Estimates from a network trained on simulations for materials that may not exist (not simulated directly):

Q: What does ML-r2SCAN+rVV10 give for Li19Al8N48 (space group P-3m1)?
A: The net magnetic moment μ is 0.004 μB/atom.

Q: What does ML-PBEsol give for intermetallic TiMo₆Re₃ (space group P4/mmm)?
A: The net magnetic moment μ is 0.000 μB/atom.